Machine-learning estimates, not calculations

film of Cu(100) on Fe2O3(0001) | estimated r²SCAN+rVV10 (remark: this method failed a lab check: work of separation) | W_sep: 1.87 J m⁻²
film of β-W(100) on InNbO4(110) | estimated r²SCAN+rVV10 (remark: this method failed a lab check: work of separation) | W_sep: 3 J m⁻²